ML estimates for known or invented materials.

When Ni8 Ti1 [P2₁3] is calculated with ML-r2SCAN, the B/G is 2.2.